Output of a DFT surrogate for possibly hypothetical materials.

When AgNi4 in P-1 is calculated with ML-DFT-r2SCAN, the C13 is 116 GPa.
We ran ML-r²SCAN+rVV10 on SnAuSe4 in C2/m and found that its resistivity–mean free path product along the best axis is 14.8 ×10⁻¹⁶ Ω m².